The neutral S vacancy in ordered HgTe0.2S0.8 in I-4, tetragonal (S-rich) was studied in ML-r2SCAN+rVV10, where its formation enthalpy equals 1.3 eV. A neutral O vacancy in CsLaPdO3 in P-1 (O-rich) was studied in ML-DFT-r2SCAN, where its formation enthalpy equals 2.9 eV. The neutral Fe vacancy in Hf3Nb4Fe5 in P-1, triclinic (Fe-rich) was studied in ML-DFT-r2SCAN, where its formation enthalpy equals 2.2 eV. A neutral Sb vacancy in Be2Si2SbP3 in C2 (Sb-rich) was studied in ML-DFT-r2SCAN, where its formation enthalpy equals 2.9 eV. Within ML-DFT-r2SCAN, the neutral Ru vacancy in Sc8Ru7Te2 in P4mm, tetragonal (Ru-rich) is found to have a formation enthalpy of 0.6 eV. Within ML-DFT-r2SCAN, a neutral Sr vacancy in Sr9Cu2Zn4O14 in C2/m (Sr-rich) is found to have a formation enthalpy of 6.8 eV. The neutral N vacancy in ThTi5N8 in P4_332, cubic (N-rich) was studied in ML-DFT-r2SCAN, where its formation enthalpy equals 1.5 eV. Within ML-DFT-r2SCAN, the neutral Se vacancy in CuInGeSe4 in I-4, tetragonal (Se-rich) is found to have a formation enthalpy of 2.0 eV. Within ML-r2SCAN+rVV10, a neutral Na vacancy in KNaAs2 in P6/mmm (Na-rich) is found to have a formation enthalpy of 1.7 eV. The neutral O vacancy in Be15Zn5Sn6Sb4O42 in P42_12, tetragonal (O-rich) was studied in ML-DFT-r2SCAN, where its formation enthalpy equals 3.9 eV. Within ML-r2SCAN+rVV10, the neutral N vacancy in B6HfZr2N6 in P-31m, trigonal (N-rich) is found to have a formation enthalpy of 4.1 eV. The neutral Sn vacancy in K2HgSnTe4 in I-4, tetragonal (Sn-rich) was studied in ML-DFT-r2SCAN, where its formation enthalpy equals 2.1 eV. The neutral Te vacancy in ZrSnTe3 in Pnma, orthorhombic (Te-rich) was studied in ML-r2SCAN+rVV10, where its formation enthalpy equals 2.2 eV. Within ML-DFT-r2SCAN, the neutral Ir vacancy in YIr2Ge2 in I4/mmm, tetragonal (Ir-rich) is found to have a formation enthalpy of 1.1 eV. Within ML-DFT-r2SCAN, a neutral Ca vacancy in CaPtGe in P213 (Ca-rich) is found to have a formation enthalpy of 3.3 eV. Within ML-DFT-r2SCAN, the neutral Se vacancy in Tl2BeGeSe4 in P-1, triclinic (Se-rich) is found to have a formation enthalpy of 1.4 eV. Within ML-r2SCAN+rVV10, the neutral Se vacancy in MoTeSe in P-3m1, trigonal (Se-rich) is found to have a formation enthalpy of 3.2 eV. Within ML-r2SCAN+rVV10, the neutral In vacancy in Ba3InAs3 in Cmce, orthorhombic (In-rich) is found to have a formation enthalpy of 2.6 eV. Within ML-DFT-HSE06, the neutral O vacancy in Na4Lu3GaO8 in Pma2, orthorhombic (O-rich) is found to have a formation enthalpy of 5.2 eV. A neutral O vacancy in Ce5SiO5 in C2/m (O-rich) was studied in ML-DFT-r2SCAN, where its formation enthalpy equals 6.2 eV. Within ML-DFT-r2SCAN, a neutral Au vacancy in Ca8Au2Sn in C2/m (Au-rich) is found to have a formation enthalpy of 2.4 eV. Within ML-DFT-r2SCAN, the neutral Sn vacancy in TiFeSn in Pnma, orthorhombic (Sn-rich) is found to have a formation enthalpy of 2.3 eV. The neutral Cu vacancy in SrCaCuO3 in C2/m, monoclinic (Cu-rich) was studied in ML-DFT-r2SCAN, where its formation enthalpy equals 1.8 eV. The neutral N vacancy in La4Au2N in I4/mmm, tetragonal (N-rich) was studied in ML-DFT-r2SCAN, where its formation enthalpy equals 3.4 eV.